All results below come from a machine-learned surrogate that estimates what the named method would give; none is a calculation or measurement. Some random noise has been added.

Property: neutral binding energy (referenced to the two isolated neutral defects, positive if pairing is favoured); system: germanium containing substitutional Hf and interstitial Al as nearest neighbours; ML-predicted HSE06 value: 2.9 eV.
ML-predicted HSE06 pair binding energy for a defect pair in SiGe with Mn substituting for Ge next to an interstitial Nb atom (remark: all defects neutral): 2.64 eV.
For substitutional Fe on the Ge site in the first coordination shell of an interstitial Ag atom in SiGe (F-43m), ML-predicted HSE06 gives the pairing energy (isolated neutral defects minus neutral pair, positive if bound) as 1.8 eV.
The value we adopt for the ML-predicted HSE06 binding energy of Zr at an interstitial site directly beside substitutional Br on the Si site in SiGe (remark: all defects neutral) is 2.23 eV.
